Approximate values from a learned model for real and hypothetical materials:

formula; symmetry; case; functional; result
LaYV2O8; I-4m2, tetragonal; calculated at 300 K; ML-DFT-r2SCAN; monoisotopic lattice thermal conductivity 5.3 W m⁻¹ K⁻¹
Rb6Zr2PbSeS7; P2/c, monoclinic; calculated at 300 K; ML-r2SCAN+rVV10; monoisotopic lattice thermal conductivity 0.49 W m⁻¹ K⁻¹
Cs2Cd3Te4; Ibam, orthorhombic; calculated at 300 K; ML-DFT-r2SCAN; monoisotopic lattice thermal conductivity 0.48 W m⁻¹ K⁻¹
SrGeTe2; P4/mmm, tetragonal; calculated at 300 K; ML-r2SCAN+rVV10; monoisotopic lattice thermal conductivity 1.70 W m⁻¹ K⁻¹
Ba3Ca3SnP4O18; Pm; -; ML-DFT-r2SCAN; direction-averaged phonon thermal conductivity of the isotopically pure crystal at room temperature from the Boltzmann transport equation with r2SCAN 1.04 W m⁻¹ K⁻¹
dicalcium uranate; C2/c, monoclinic; -; ML-DFT-r2SCAN; direction-averaged phonon thermal conductivity of the isotopically pure crystal at room temperature from the Boltzmann transport equation with r2SCAN 3.3 W m⁻¹ K⁻¹
Ba2GeP2Se; I-4m2, tetragonal; temperature: 300; ML-r2SCAN+rVV10; direction-averaged phonon thermal conductivity of the isotopically pure crystal at room temperature from the Boltzmann transport equation with r2SCAN 1.95 W m⁻¹ K⁻¹
ordered Mg0.4375Zn0.0625Cd0.25Hg0.25Se; C2, monoclinic; calculated at 300 K; ML-DFT-r2SCAN; monoisotopic lattice thermal conductivity 1.26 W m⁻¹ K⁻¹
Al2WO6; P42/mnm, tetragonal; calculated at 300 K; ML-DFT-r2SCAN; monoisotopic lattice thermal conductivity 13.9 W m⁻¹ K⁻¹
PbLu2Se4; Pnma, orthorhombic; -; ML-r2SCAN+rVV10; direction-averaged phonon thermal conductivity of the isotopically pure crystal at room temperature from the Boltzmann transport equation with r2SCAN 0.71 W m⁻¹ K⁻¹
Pr2Mo2S2O15; P-1; at 300 K; ML-DFT-r2SCAN; monoisotopic lattice thermal conductivity 1.04 W m⁻¹ K⁻¹
BaBiAsO5; P-1, triclinic; calculated at 300 K; ML-DFT-r2SCAN; monoisotopic lattice thermal conductivity 1.97 W m⁻¹ K⁻¹
Cs2Ag2Cu2TaVTe8; P2, monoclinic; -; ML-r2SCAN+rVV10; direction-averaged phonon thermal conductivity of the isotopically pure crystal at room temperature from the Boltzmann transport equation with r2SCAN 0.48 W m⁻¹ K⁻¹
ordered W0.75Mo0.25Te0.5Se1.5; P-6m2, hexagonal; temperature: 300; ML-r2SCAN+rVV10; direction-averaged phonon thermal conductivity of the isotopically pure crystal at room temperature from the Boltzmann transport equation with r2SCAN 35 W m⁻¹ K⁻¹
ordered Cs0.5K1.5PtF6; P-3m1, trigonal; calculated at 300 K; ML-DFT-r2SCAN; monoisotopic lattice thermal conductivity 0.64 W m⁻¹ K⁻¹
ThH2Te; Pmmn, orthorhombic; -; ML-DFT-r2SCAN; direction-averaged phonon thermal conductivity of the isotopically pure crystal at room temperature from the Boltzmann transport equation with r2SCAN 9.6 W m⁻¹ K⁻¹
BaSr5Y3Al3O15; P4/mmm; at 300 K; ML-DFT-r2SCAN; monoisotopic lattice thermal conductivity 2.34 W m⁻¹ K⁻¹
Be4Al8Si2Te3As6; I-4m2; at 300 K; ML-DFT-r2SCAN; monoisotopic lattice thermal conductivity 42 W m⁻¹ K⁻¹
CaAl2Te3S; R3m, rhombohedral; calculated at 300 K; ML-DFT-r2SCAN; monoisotopic lattice thermal conductivity 3.5 W m⁻¹ K⁻¹
Li5YO4; P2/m, monoclinic; calculated at 300 K; ML-DFT-r2SCAN; monoisotopic lattice thermal conductivity 4.0 W m⁻¹ K⁻¹
SrIn2As2; R-3m, rhombohedral; calculated at 300 K; ML-r2SCAN+rVV10; monoisotopic lattice thermal conductivity 5.9 W m⁻¹ K⁻¹
BeGa2Se4; I-4, tetragonal; -; ML-DFT-r2SCAN; direction-averaged phonon thermal conductivity of the isotopically pure crystal at room temperature from the Boltzmann transport equation with r2SCAN 12.2 W m⁻¹ K⁻¹
BaLaCuS3; Pnma, orthorhombic; temperature: 300; ML-DFT-r2SCAN; direction-averaged phonon thermal conductivity of the isotopically pure crystal at room temperature from the Boltzmann transport equation with r2SCAN 1.87 W m⁻¹ K⁻¹
RbLaSe4; P4/nbm; -; ML-r2SCAN+rVV10; direction-averaged phonon thermal conductivity of the isotopically pure crystal at room temperature from the Boltzmann transport equation with r2SCAN 1.49 W m⁻¹ K⁻¹